Output of a DFT surrogate for real and hypothetical materials (not simulated directly)

an ML model of a dielectric-dependent hybrid with spin–orbit coupling predicts that the PbTiO$_3$/KNbO$_3$ interface, strained to CaZr$_{0.5}$Ge$_{0.5}$O$_3$ (001) (remark: this method failed a lab check) has a conduction band discontinuity ΔE$_c$ (positive if higher in KNbO$_3$) of -0.53 eV.
an ML model of a dielectric-dependent hybrid with spin–orbit coupling predicts that the PbGeO$_3$/NaSbO$_3$ interface, strained to Ba$_{0.5}$Pb$_{0.5}$TiO$_3$ (001) (remark: this method failed a lab check) has a conduction band discontinuity ΔE$_c$ (positive if higher in NaSbO$_3$) of 0.68 eV.
an ML model of a dielectric-dependent hybrid with spin–orbit coupling predicts that the β-(Al$_x$Ga$_{1-x}$)$_2$O$_3$ (x = 0.25)/β-Al$_{0.5}$In$_{0.25}$Ga$_{1.25}$O$_3$ interface, strained to β-Al$_{0.25}$Ga$_{1.75}$O$_3$ ($\bar{2}$01) (remark: this method failed a lab check) has a conduction band discontinuity ΔE$_c$ (positive if higher in β-Al$_{0.5}$In$_{0.25}$Ga$_{1.25}$O$_3$) of -0.09 eV.
an ML model of a dielectric-dependent hybrid with spin–orbit coupling predicts that the Sr$_x$Ca$_{1-x}$SnO$_3$ (x = 0.5)/NaTaO$_3$ interface, strained to PrScO$_3$ (001) (remark: this method failed a lab check) has a conduction band discontinuity ΔE$_c$ (positive if higher in NaTaO$_3$) of 0.04 eV.
an ML model of a dielectric-dependent hybrid with spin–orbit coupling gives the PbSn$_x$Ti$_{1-x}$O$_3$ (x = 0.5)/BaTiO$_3$ interface, strained to Sr$_{0.5}$Pb$_{0.5}$Zr$_{0.25}$Ge$_{0.75}$O$_3$ (001) (remark: this method failed a lab check) a conduction band discontinuity ΔE$_c$ (positive if higher in BaTiO$_3$) of -0.55 eV.
an ML model of a dielectric-dependent hybrid with spin–orbit coupling predicts that the SrZr$_x$Sn$_{1-x}$O$_3$ (x = 0.75)/BaZrO$_3$ interface, strained to PrScO$_3$ (001) (remark: this method failed a lab check) has a conduction band discontinuity ΔE$_c$ (positive if higher in BaZrO$_3$) of -0.95 eV.
an ML model of a dielectric-dependent hybrid with spin–orbit coupling predicts that the AgNbO$_3$/Sr$_x$Pb$_{1-x}$HfO$_3$ (x = 0.5) interface, strained to SrTiO$_3$ (001) (remark: this method failed a lab check) has a conduction band discontinuity ΔE$_c$ (positive if higher in Sr$_{0.5}$Pb$_{0.5}$HfO$_3$) of 1.80 eV.
an ML model of a dielectric-dependent hybrid with spin–orbit coupling predicts that NaTaO3/CaHf0.25Sn0.75O3 on SrTiO3(001) (remark: this method failed a lab check) has a conduction band discontinuity ΔE$_c$ (positive if higher in CaHf$_{0.25}$Sn$_{0.75}$O$_3$) of 1.10 eV.